BaNi$_{3}$Ga$_{2}$ (530) surface (No. 63)
functional: ML-r²SCAN
surface energy γ: 1.10 J m⁻²

BaSiS3 (P63mc), (11-20) surface
functional: ML-r²SCAN+rVV10
surface energy γ: 0.40 J m⁻²

Sc$_{4}$HfIr$_{4}$ (10$\bar{1}$4) surface (No. 166)
functional: ML-LDA
surface energy γ: 2.02 J m⁻²

Zn$_{4}$(NH$_{2}$)(SH)$_{2}$F$_{5}$ (001) surface (No. 6)
functional: ML-r²SCAN
surface energy γ: 0.18 J m⁻²